amorphous Al<sub>2</sub>O<sub>3</sub> with a crystalline HfAlN<sub>2</sub> metal gate by ML-r2SCAN meta-GGA (remark: a learned potential made the glass; this method failed a lab check) -> metal gate effective work function 3.4 eV
film of orthorhombic TiSi(001) on orthorhombic CsO(011) by ML-r2SCAN+rVV10 (remark: this method failed a lab check) -> work of separation per unit area 0.4 J/m^2
AlN [P6<sub>3</sub>mc], Mg<sub>Al</sub> defect by ML-PBE0 (remark: further charges may be stable) -> ε(0/-1) − E<sub>v</sub> 1.0 eV
film of B20 PdGa(100) on trigonal CaMg<sub>2</sub>N<sub>2</sub>(10-11), lattice match 3 by ML-r2SCAN+rVV10 (remark: this method failed a lab check) -> work of separation per unit area 1.3 J/m^2
Ba4N2Cl5 [Immm] by ML-r2SCAN+rVV10 -> E<sub>f</sub> -2.3 eV atom⁻¹
SnCoCu<sub>2</sub> [Immm] by ML-DFT (PBEsol) -> resistivity ρ at 300 K 12 μΩ cm
film of rhombohedral CuAlO<sub>2</sub>(01-12) on cubic BaSnO<sub>3</sub>(110) by ML-r2SCAN+rVV10 with HSE06 band edges -> ΔE<sub>v</sub> (CuAlO<sub>2</sub> relative to BaSnO<sub>3</sub>) 2.1 eV
PtIn<sub>6</sub>LaNa<sub>3</sub>O<sub>14</sub> [R-3m] by ML-r2SCAN meta-GGA -> electron band mass 0.4 m₀
Y<sub>2</sub>BaO<sub>4</sub> [R-3m], (01-18) surface, from the bulk band edges by ML-r2SCAN+rVV10 -> VBM depth below vacuum 4.3 eV
Sr<sub>9</sub>B<sub>8</sub>O<sub>7</sub>N<sub>12</sub> [Pm] by ML-r2SCAN meta-GGA (remark: without LO-TO splitting) -> highest optical phonon frequency at Γ 1903 1/cm
Ti<sub>2</sub>AcNaO<sub>6</sub> [Pmn2<sub>1</sub>], (210) surface by ML-r2SCAN meta-GGA -> surface energy 1.1 J/m^2
interface between AgMg(110) and Sc-terminated ScB<sub>2</sub>(0001) by ML-r2SCAN+rVV10 (remark: this method failed a lab check) -> interface separation energy 2.4 J/m^2